Machine-learning estimates, not calculations

1. cubic Y2O3, nearest-neighbor Cd_{Y}–Ag_{Y} pair: ML-hybrid DFT (HSE06) (remark: shallow levels aren't counted) transition level above valence band (+1/0) 0.75 eV
2. diamond cubic Si [Fd-3m], Pt on Si's site next to interstitial Cr: ML-predicted hybrid DFT (HSE06) (remark: shallow levels aren't counted) transition level above valence band (+1/0) 0.36 eV
3. ZrHfO4 [#7], nearest-neighbor Sr_{Zr}–Cu_{Hf} pair, alloy in an ordered configuration: ML-estimated hybrid DFT (HSE06) (remark: shallow levels aren't counted) transition level above valence band (-2/-3) 1.73 eV
4. rutile SnO2 [P42/mnm], C on O's site next to interstitial H: surrogate hybrid DFT (HSE06) (remark: shallow levels aren't counted) transition level above valence band (+3/0) 2.09 eV
5. cubic ZnSe, nearest-neighbor Cl_{i}–As_{Zn} pair: estimated hybrid DFT (HSE06) (remark: shallow levels aren't counted) transition level above valence band (+2/+1) 0.19 eV
6. diamond-cubic Ge [Fd-3m], Sb on Ge's site next to interstitial Mn: ML-predicted hybrid DFT (HSE06) (remark: shallow levels aren't counted) transition level above valence band (+2/+1) 0.36 eV
7. α-quartz SiO2 [#154], nearest-neighbor O_{i}–F_{O} pair: ML-hybrid DFT (HSE06) (remark: shallow levels aren't counted) transition level above valence band (0/-1) 2.4 eV
8. 2H-WS2 [#194], interstitial vanadium next to Al on the W site: ML-estimated hybrid DFT (HSE06) (remark: shallow levels aren't counted) transition level above valence band (0/-1) 0.53 eV